All results below come from a machine-learned surrogate that estimates what the named method would give; none is a calculation or measurement. Some random noise has been added.

According to estimated r2SCAN, the relaxed work of adhesion for copper (111) on molybdenum dioxide ($\bar{1}$01) (tugarinovite structure) with O at 9.9 atoms per nm² where the two meet (remark: not checked against measurements) equals 1.7 J m-2.
Estimated work of separation for the tungsten (110)/silica (101) (α-cristobalite structure) boundary decorated with S at a dose of 4.9e14 cm^-2 (remark: not checked against measurements) (estimated r2SCAN): 0.1 J m-2.
Question: For the Al$_{3}$Sc (111)/tantalum hemicarbide (0001) (anti-CdI2 structure) boundary decorated with C at 0.56 monolayer coverage (remark: this method has passed no lab check, and failed one on pairs that react), what is the relaxed separation work in estimated r2SCAN+rVV10? Answer: 4.34 J m-2.
The estimated r2SCAN result for the film-substrate work of separation (including relaxation, with the impurity remaining on the surface where it is more stable) of lead (111) in contact with molybdenum disilicide (001) (molybdenum disilicide structure) across an interface containing H impurities at 1.3e15 cm⁻² (remark: not checked against measurements) is 0.16 J m-2.
The estimated r2SCAN+rVV10 value of the interfacial work of separation (both surfaces relaxed, impurity retained by the one that binds it more strongly) for silver (001) bonded to palladium silicide (11$\bar{2}$1) (Fe2P structure) with O at 1.00 monolayer coverage in between (remark: this method has passed no lab check, and failed one on pairs that react) is about 1.7 J m-2.
In estimated r2SCAN, the separation energy per unit area (after relaxation, impurity kept on the side that minimizes the energy) associated with dititanium nitride (101) (anti-rutile structure) covered first with 8.8e14 atoms/cm² of Zr and then with lanthanum (111) (remark: not checked against measurements) is about 1.91 J m-2.
The relaxed adhesion energy (work per area to split the interface, minimized over which surface keeps the impurity) for dinickel boride (101) (CuAl2 structure) covered first with 9.4 atoms of Cl per square nanometre and then with platinum (111) (remark: this method has passed no lab check, and failed one on pairs that react), according to estimated r2SCAN+rVV10, is 1.16 J m-2.
What does estimated r2SCAN give for the relaxed adhesion energy (work per area to split the interface, minimized over which surface keeps the impurity) of the gold (111)/yttrium orthosilicate ($\bar{1}$11) (X2 oxyorthosilicate structure) interface with O at a dose of 7.9e14 cm^-2 (remark: not checked against measurements)? about 1.00 J m-2.
Question: For vanadium nitride (110) (rock salt structure) coated with copper (001), with an amount of Cl equivalent to 0.14 ML at the boundary (remark: not checked against measurements), what is the relaxed work of adhesion in estimated r2SCAN? Answer: 1.1 J m-2.
For a system consisting of zinc oxide (10$\bar{1}$0) (wurtzite structure) coated with indium (101), with 11.9 S atoms per square nanometre at the boundary (remark: not checked against measurements), the estimated r2SCAN relaxed separation work is 0.58 J m-2.
Estimated r2SCAN+rVV10 predicts the interfacial work of separation for the cobalt (0001)/titanium carbide (110) (rock salt structure) interface with an amount of H equivalent to 0.75 ML (remark: this method has passed no lab check, and failed one on pairs that react) to be 2.5 J m-2.
Applied to the interface between molybdenum (110) and lanthanum oxide (0001) (A-type sesquioxide structure) containing H at 11.2 atoms per nm² (remark: not checked against measurements), estimated r2SCAN gives the interfacial work of separation (both surfaces relaxed, impurity retained by the one that binds it more strongly) as about 0.7 J m-2.
